Surrogate-model predictions for real and hypothetical materials

Formula, Symmetry, Method, Ordinary index no at 589 nm (E ⊥ c)
TiLi₂Rb₂S₄, "P4₂/mcm, #132", ML-r2SCAN+rVV10 shifted to the HSE06 gap, 2.12
Hg₂SrF₆, "P-31m, #162", ML-r2SCAN+U shifted to the HSE06 gap, 1.60